# Values estimated by a neural network for materials that may not exist (not first-principles results)

## Al3Sc(111) on MgGa2O4(001) (spinel structure)
ML-r2SCAN+rVV10 with HSE06 band edges results
electron barrier: 0.85 eV

## Bi(0001) on MgWO4(−111) (wolframite structure)
ML-r2SCAN+rVV10 with HSE06 band edges results
electron barrier: 0.57 eV